Note: every value here is a machine-learned estimate of the named method's result; none was calculated or measured. Some random noise has been added.

The estimated HSE06 hybrid DFT value of the incremental binding energy (separate cluster and interstitial minus the combined complex, all neutral) for interstitial Zr added to the vacancy-centred SV cluster in diamond-cubic Ge (Fd-3m, no. 227) is 3.5 eV.
For a substitutional As atom at the buried interface of VN-covered Si(110) (remark: an idealized interface), estimated r2SCAN meta-GGA gives the segregation energy per atom (most stable interface position minus a position inside the semiconductor) as about -0.5 eV.
If you need the pair binding energy for neutral pair from neutral constituents (energy cost of separating the pair) for the F_{Se}–O_{Se} complex in zinc-blende ZnSe (No. 216), estimated HSE06 hybrid DFT gives 0.7 eV.
For the full dissociation energy (cost of separating the cluster into a vacancy and individual dopants, all neutral) for a vacancy decorated with one Al and one Sn on adjacent substitutional sites in Si-I, the estimated HSE06 hybrid DFT value is about 2.1 eV.
The estimated HSE06 hybrid DFT number for the trap binding energy (last interstitial only, all species neutral, positive if trapped) of Pd at an interstitial site added to a monovacancy with three Mg substituted in its first shell in diamond-cubic Ge (Fd-3m) is about 1.7 eV.
The relaxed work of separation (cost per unit area of detaching the film, with the impurity on the more favourable face) for ThO$_{2}$(111) (fluorite type) covered first with 2/3 ML of N and then with Rh(111) (remark: this method failed a lab check: a work of adhesion's change between two substrates), according to estimated r²SCAN+rVV10, is about 1.0 J m-2.
Estimated HSE06 hybrid DFT binding energy (positive if they attract) (between neutral defects) for the phosphorus–vacancy complex (P_B–V_B) in zinc-blende boron monoarsenide: about 2.3 eV.
At the estimated HSE06 hybrid DFT level, the binding energy for neutral pair from neutral constituents (> 0 is attractive) for S on Ge's site next to interstitial O in zinc-blende SiGe (F-43m, an ordered alloy) is about 1.9 eV.
The value we adopt for the estimated HSE06 hybrid DFT E_bind (energy released on pairing) for neutral pair from neutral constituents of interstitial C next to interstitial Li in diamond-cubic Ge (Fd-3m) is about 1.1 eV.
Our estimated HSE06 hybrid DFT estimate of the binding energy of the complex for neutral defects (isolated defects minus complex) for a defect pair of a vanadium substitutional and a vanadium substitutional in α-germanium is 1.3 eV.
The estimated HSE06 hybrid DFT prediction for the interstitial trapping energy (energy before capture minus energy after, neutral charge states throughout) of the S_i defect bound to the vacancy-centred SbV cluster in diamond cubic silicon (Fd-3m) is about 4.5 eV.
Estimated HSE06 hybrid DFT | a pair made of a chromium-on-indium substitution and a beryllium-on-indium substitution in ZB indium phosphide | binding energy (positive if they attract) (between neutral defects) | -0.2 eV
